Machine-learning estimates for materials that may not exist.

At the ML-DFT (r2SCAN) level, ThO2 (Cmcm) shows a formation energy of -3.92 eV per atom.
At the ML-r²SCAN+rVV10 level, Ge10H18MnN4O14P4 (P-1) shows a formation energy of -0.96 eV per atom.
According to ML-DFT (r2SCAN), Cs3Sr2Ca4I3O18 (#146) has a formation energy of -1.91 eV per atom.
According to ML-DFT (r2SCAN), CsSnBiF8 (#82) has a formation energy of -2.80 eV per atom.
According to ML-DFT (r2SCAN), ZrTi2In5 (I4/mmm) has a formation energy of -0.29 eV per atom.
At the ML-DFT (r2SCAN) level, CuZrTaSe5 (Cmc21) shows a formation energy of -1.01 eV per atom.
At the ML-DFT (r2SCAN) level, Ir4Ni2C (#227) shows a formation energy of 0.14 eV per atom.
According to ML-r²SCAN+rVV10, CuNaOF (#63) has a formation energy of -1.75 eV per atom.